All values below are estimates from a machine-learned model of what the named method would give, not calculations or measurements. Some random noise has been added.

Evaluating the best-site segregation energy (interface minus semiconductor interior) for a single S atom replacing Si at the junction of La (fcc) and SiGe(110) (remark: an idealized interface) with ML-estimated DFT (r2SCAN) gives -3.8 eV.
Q: What is the ML-estimated hybrid DFT (HSE06) pairing energy (positive means attraction) for neutral pair from neutral constituents for a defect pair of interstitial aluminum and a nitrogen dopant on a sulfur site in 2H-molybdenum disulphide (P6$_3$/mmc)? A: 2.5 eV.
The ML-estimated hybrid DFT (HSE06) binding energy Eb for neutral defects (energy released on pairing) for a Te-for-O substitution adjacent to an interstitial Au atom (Te_O–Au_i) in α-stannous oxide (P4/nmm) is 0.0 eV.
Here the binding energy for neutral pair from neutral constituents (positive means attraction) for interstitial Ag next to interstitial W in cubic Sc2O3 (Ia-3) is given by ML-estimated hybrid DFT (HSE06) as -0.4 eV.
Our ML-estimated DFT (r2SCAN) estimate of the interfacial segregation energy for an interface between Rh₂Sb (relaxed from COD 7222905) and Si(001) containing one B atom in place of a host Si atom (remark: an idealized interface) is -0.9 eV.
Based on ML-estimated DFT (r2SCAN), the segregation energy (final minus initial energy as the dopant leaves the semiconductor interior for the best interface site) for interstitial Zr at the Ge(111) face beneath a layer of Yb (fcc) (remark: an idealized interface) is estimated at -1.44 eV.
The table lists the ML-estimated hybrid DFT (HSE06) association energy (neutral pair from neutral constituents, positive = bound) for a Cl–W defect pair (Cl_i–W_Sn) in α-tin monoxide (P4/nmm, no. 129) as 1.74 eV.
The ML-estimated hybrid DFT (HSE06) functional places the E_b (positive = bound) for neutral defects for Fe on C's site next to interstitial Zn in C (Fd-3m) at 7.1 eV.
Density functional theory with ML-estimated r2SCAN+rVV10 puts the relaxed film-substrate work of separation for the Ir(001)/Pd₂Si(0001) interface with 8.3 atoms/nm² of C (remark: this method has passed no lab check, and failed one on pairs that react) at about 2.2 J m-2.
The short answer is that the ML-estimated hybrid DFT (HSE06) binding energy (energy cost of separating the pair) for neutral defects for a vacancy–Sc defect pair (V_O–Sc_i) in magnesium oxide (MgO) (Fm-3m) is about 4.1 eV.
For a Sb–Mo defect pair (Sb_O–Mo_i) in tetragonal SrTiO3 (I4/mcm, tetragonal), the binding energy (positive if they attract) (between neutral defects) at the ML-estimated hybrid DFT (HSE06) level of theory is 2.97 eV.
We consider VC(001) covered first with 3.9e14 atoms/cm² of Cl and then with Sn(100) (remark: this method has passed no lab check, and failed one on pairs that react), for which the ML-estimated r2SCAN+rVV10 relaxed work of adhesion is 0.8 J m-2.
The short answer is that the ML-estimated r2SCAN+rVV10 work of separation after relaxation for a film of Nb(110) on Nb₂O₅(111) with a sheet density of 1.3e15 H atoms per cm² at the interface (remark: this method failed a lab check: a work of adhesion's change between two substrates) is 1.2 J m-2.
The ML-estimated r2SCAN+rVV10 functional places the relaxed work of separation (impurity left on the energetically preferred surface) for a film of Bi(0001) on Ti₂N(111) with Al at a coverage of 1.50 ML at the interface (remark: this method has passed no lab check, and failed one on pairs that react) at 1.0 J m-2.
The ML-estimated hybrid DFT (HSE06) functional places the trapping energy (energy released when the neutral cluster binds one more neutral interstitial) for the N4V cluster in diamond cubic Si (Fd-3m) after capturing one Zn atom in an interstitial position at 1.77 eV.
Entry for a layer of RuAl(110) on a substrate of RuB₂(210) with B at a coverage of 0.17 ML sandwiched between them (remark: this method has passed no lab check, and failed one on pairs that react): ML-estimated r2SCAN+rVV10 relaxed interfacial work of separation = 3.7 J m-2.
In this work, the relaxed separation energy per unit area for TaC(110) coated with La(111), with 7.1 atoms/nm² of H at the boundary (remark: not checked against measurements) at the ML-estimated DFT (r2SCAN) level is 3.5 J m-2.
Modelling the Mo_Cu–Va_Cu complex in cuprite (copper(I) oxide) with ML-estimated hybrid DFT (HSE06), one finds that the binding energy (positive if they attract) (between neutral defects) is 2.10 eV.
